Output of a DFT surrogate for materials that may not exist (not calculations).

When LaCuP<sub>2</sub> (Fmm2) is calculated with ML-PBEsol, the resistivity at 300 K is 39 μΩ cm.
We ran ML-HSE06+SOC on Al<sub>0.9375</sub>Ga<sub>0.0625</sub>As<sub>0.75</sub>P<sub>0.25</sub>/Ge<sub>0.90625</sub>Sn<sub>0.09375</sub> on a (001) Ge substrate (remark: this method failed a lab check) and found that its hole barrier from the first layer into the second is -1.4 eV.
When monolayer TiS3 on Bi(0001) is calculated with ML-r²SCAN+rVV10 with HSE06 band edges (remark: this method failed a lab check), the electron barrier is 0.2 eV.
We ran ML-r2SCAN on the (011) surface of Ca3Be2ZnSi3 (Cmcm) and found that its work function is 3.6 eV.
When hexagonal NbN(10-10)/Si<sub>4</sub>As<sub>2</sub>Po<sub>7</sub>(0001) (R-3m) is calculated with ML-r²SCAN+rVV10 with HSE06 band edges (remark: this method failed a lab check), the electron barrier is 0.4 eV.
We ran ML-r2SCAN on the (1 0 0) facet of La<sub>2</sub>AgHg (Fm-3m) and found that its surface energy is 0.9 J/m².
When the (11-22) facet of ZnTa<sub>2</sub>N<sub>3</sub> (P6<sub>3</sub>/mcm) is calculated with ML-LDA, the work function is 4.4 eV.
When H<sub>i</sub> in HgCd<sub>2</sub>Se<sub>3</sub> (Cc) is calculated with ML-DD-RSH-CAM (remark: further charges may be stable), the transition level above valence band (+1/0) is 1.3 eV.
We ran ML-r²SCAN+rVV10 with HSE06 band edges on a film of PbS(100) on YN(100) and found that its valence offset (film less substrate) is 0.2 eV.
When the (100) surface of Mn4AlB4 (Pnnm) is calculated with ML-r2SCAN, the work function is 4.4 eV.
We ran ML-r²SCAN+rVV10 on amorphous Si<sub>52</sub>C<sub>48</sub> (density 2.184 g/cm³) (remark: a learned potential made the glass) and found that its formation energy is 0.4 eV/atom.
We ran ML-r²SCAN+rVV10 with HSE06 band edges on TbTe(100)/BP(110) (remark: this method failed a lab check; 4f levels left out) and found that its electron barrier is 1.3 eV.
We ran ML-r2SCAN on Sr<sub>6</sub>AlZn<sub>3</sub>Si<sub>3</sub>Ni<sub>18</sub>Rh<sub>3</sub> (P4mm) and found that its predicted band gap is 0.0 eV.
We ran ML-r2SCAN on Rh3Tc on amorphous Al2O3 with 2 O/nm² between them (remark: a learned potential made the glass; this method failed a lab check) and found that its effective work function is 5.0 eV.
We ran ML-r²SCAN+rVV10 with HSE06 band edges on a film of monoclinic HfZrO<sub>4</sub>(001) [ferroelectric hafnia (100)] on ErNiSb(100) (remark: 4f levels left out) and found that its valence offset (film less substrate) is -4.5 eV.
We ran ML-r2SCAN on amorphous (ZnO)<sub>0.647</sub>(La<sub>2</sub>O<sub>3</sub>)<sub>0.176</sub>(SiO<sub>2</sub>)<sub>0.176</sub> (remark: a learned potential made the glass) and found that its static dielectric constant is 16.
When HoGa3S6 (P-31c) is calculated with ML-r2SCAN, the shear modulus is 14 GPa.
When Sr2HgHfS5 (Pca21) is calculated with ML-r2SCAN, the electronic permittivity is 6.4.
When the (111) surface of Ru2Ir3 (C2/c) is calculated with ML-r2SCAN, the work function is 5.1 eV.
We ran ML-r2SCAN on neutral V<sub>O</sub> in Zr<sub>2</sub>O<sub>2</sub>Te (I4/mmm) (under oxygen-rich conditions) and found that its formation energy is 5.9 eV.
When Sr2PoBr2 (P-3m1) is calculated with ML-r²SCAN+rVV10, the mean electron effective mass is 0.5 electron masses.
When LaYO<sub>3</sub>/BiIn<sub>0.5</sub>Y<sub>0.5</sub>O<sub>3</sub> on a (001) NdAlO<sub>3</sub> substrate is calculated with an ML model of a dielectric-dependent hybrid+SOC (remark: this method failed a lab check), the hole barrier from the first layer into the second is -0.9 eV.
When La<sub>3</sub>W<sub>4</sub>Cu<sub>2</sub> (R-3m) is calculated with ML-r2SCAN, the plasma frequency is 3.3 eV.
We ran ML-r²SCAN+rVV10 on Y<sub>2</sub>SiBr<sub>2</sub> (P-3m1) (remark: without LO-TO splitting) and found that its highest zone-center phonon frequency is 303 cm⁻¹.
When the (0 1 0) facet of TlNi<sub>15</sub>CrSi<sub>7</sub>O<sub>32</sub> (Cm) is calculated with an ML model of the study of adsorption in HSE06 (starting from r²SCAN's structures), the adsorption energy of CO by HSE06 is -1.1 eV.
We ran ML-r2SCAN on amorphous SiO2/HfO2 with an oxide layer of 75% Pb and 25% Zr (remark: a learned potential made the glass; this method failed a lab check; the HfO2 is largely crystalline) and found that its threshold shift is -0.73 V.
We ran ML-r²SCAN+U on Mg<sub>3</sub>Mn<sub>2</sub>AlV<sub>2</sub>O<sub>9</sub> (P-1) and found that its hole mass is 8 m_e.
When amorphous Ge43Si6Se51 is calculated with ML-r²SCAN+D3 (remark: a learned potential made the glass), the formation energy is -0.2 eV/atom.
When KTa<sub>0.25</sub>Sb<sub>0.75</sub>O<sub>3</sub>/Ba<sub>0.5</sub>Sr<sub>0.5</sub>Hf<sub>0.75</sub>Ti<sub>0.25</sub>O<sub>3</sub> on a (001) LaScO<sub>3</sub> substrate is calculated with an ML model of a dielectric-dependent hybrid+SOC (remark: this method failed a lab check), the electron barrier from the first layer into the second is 2.3 eV.
We ran ML-r²SCAN+rVV10 on ordered K<sub>0.5</sub>Na<sub>1.5</sub>LiVAs<sub>2</sub> (P3m1) and found that its formation energy is -0.6 eV per atom.
When Cd<sub>3</sub>(PO<sub>4</sub>)<sub>2</sub> (P2<sub>1</sub>/c) is calculated with ML-r²SCAN+rVV10, the hole mass is 3 m_e.
When β-Al<sub>1.5</sub>Ga<sub>0.5</sub>O<sub>3</sub>/β-In<sub>0.25</sub>Ga<sub>1.75</sub>O<sub>3</sub> on a (−201) β-In<sub>0.25</sub>Ga<sub>1.75</sub>O<sub>3</sub> substrate is calculated with an ML model of a dielectric-dependent hybrid+SOC (remark: this method failed a lab check), the hole barrier from the first layer into the second is -0.4 eV.